Estimated by a model fitted to DFT

3C-SiC, Mg(i)(+2) by ML-predicted r2SCAN → activation energy for migration 2.53 eV